Machine-learning estimates, not calculations

Task: estimate the ML-estimated r2SCAN+rVV10 result for TiAl(110)/Sc$_{5}$Si$_{3}$(10$\bar{1}$0).
Answer: W$_{sep}$ 2.8 J m⁻²

Q: What does ML-estimated r2SCAN+rVV10 give for I4/mmm MoSi2(101) on P63/mmc Ti3Al(10-10)?
A: The W$_{sep}$ is 4.1 J m⁻².

Task: estimate the ML-estimated r2SCAN+rVV10 result for Ga(010) on ScN(001) (rock salt structure) (remark: this method failed its lab check).
Answer: W$_{sep}$ 0.9 J m⁻²

Q: What does ML-estimated r2SCAN+rVV10 give for InAs(110)/SrZnO$_{2}$(001)?
A: The W$_{sep}$ is 1.3 J m⁻².

Task: estimate the ML-estimated r2SCAN+rVV10 result for the TaSi$_{2}$(10$\bar{1}$1)/Li(110) interface (remark: this method has passed no lab check, and failed one on pairs that react).
Answer: W$_{sep}$ 2 J m⁻²

Q: What does ML-estimated r2SCAN+rVV10 give for Fm-3m Au(111) on R-3m Ba3As2O8(0001) (remark: this method failed a lab check: work of separation)?
A: The W$_{sep}$ is 0.5 J m⁻².

Task: estimate the ML-estimated r2SCAN+rVV10 result for AgYTe$_{2}$(001)/BaS$_{3}$(001).
Answer: W$_{sep}$ 0.9 J m⁻²

Task: estimate the ML-estimated r2SCAN+rVV10 result for ThTe(110)/Hf$_{5}$Te$_{4}$(110).
Answer: W$_{sep}$ 1.3 J m⁻²

Q: What does ML-estimated r2SCAN+rVV10 give for RuB$_{2}$(110)/hexagonal YSi$_{2}$(10$\bar{1}$1)?
A: The W$_{sep}$ is 2.4 J m⁻².

Q: What does ML-estimated r2SCAN+rVV10 give for P63/mmc AuSn(10-10) on P-3m1 SrMg2As2(0001) (remark: this method failed a lab check: work of separation)?
A: The W$_{sep}$ is 0.9 J m⁻².

Q: What does ML-estimated r2SCAN+rVV10 give for RuAl(100)/TbTe(100)?
A: The W$_{sep}$ is 3.2 J m⁻².

Q: What does ML-estimated r2SCAN+rVV10 give for Cu$_{3}$Al(100)/Pt$_{2}$Si$_{3}$(0001)?
A: The W$_{sep}$ is 2.7 J m⁻².

Q: What does ML-estimated r2SCAN+rVV10 give for AlB$_{2}$(0001)/Tb(10$\bar{1}$0)?
A: The W$_{sep}$ is 3.9 J m⁻².

Task: estimate the ML-estimated r2SCAN+rVV10 result for Cu$_{3}$VS$_{4}$(110)/AlNbO$_{4}$(110).
Answer: W$_{sep}$ 0.7 J m⁻²

Q: What does ML-estimated r2SCAN+rVV10 give for Ta$_{6}$S(001)/Cr(110)?
A: The W$_{sep}$ is 4.3 J m⁻².

Q: What does ML-estimated r2SCAN+rVV10 give for Zr$_{5}$Te$_{4}$(110)/Ti(10$\bar{1}$0)?
A: The W$_{sep}$ is 2.2 J m⁻².

Task: estimate the ML-estimated r2SCAN+rVV10 result for Fe$_{2}$B(211)/TiSi$_{2}$(021) [Cmcm].
Answer: W$_{sep}$ 3.6 J m⁻²

Task: estimate the ML-estimated r2SCAN+rVV10 result for CaAg(010)/Ba$_{2}$NF(01$\bar{1}$2) (remark: this method failed a lab check: work of separation).
Answer: W$_{sep}$ 0.7 J m⁻²

Q: What does ML-estimated r2SCAN+rVV10 give for the Y-terminated YB$_{2}$(0001)/Zr(0001) interface (remark: this method has passed no lab check, and failed one on pairs that react)?
A: The W$_{sep}$ is 2.5 J m⁻².

Task: estimate the ML-estimated r2SCAN+rVV10 result for ZrTe$_{3}$(001)/Pt$_{2}$Si$_{3}$(10$\bar{1}$0).
Answer: W$_{sep}$ 0.6 J m⁻²

Q: What does ML-estimated r2SCAN+rVV10 give for Im-3m Ta(111) on Pm-3m TaIr3(111)?
A: The W$_{sep}$ is 4.9 J m⁻².

Q: What does ML-estimated r2SCAN+rVV10 give for hexagonal NbN(10$\bar{1}$2)/Mo(100)?
A: The W$_{sep}$ is 4.3 J m⁻².

Q: What does ML-estimated r2SCAN+rVV10 give for the Ca-terminated CaZrO$_{3}$(010)/Nb(110) interface (remark: this method failed a lab check: a work of adhesion's change between two substrates)?
A: The W$_{sep}$ is 1.4 J m⁻².

Task: estimate the ML-estimated r2SCAN+rVV10 result for TaSe$_{3}$(001)/Ge(110) (remark: this method failed a lab check: work of separation).
Answer: W$_{sep}$ 0.9 J m⁻²